crystal	method	n-type barrier height [eV]
Au (111)/MgAl₂O₄ (001) (spinel type) stack	ML-r²SCAN+rVV10 with HSE06 band edges	4.01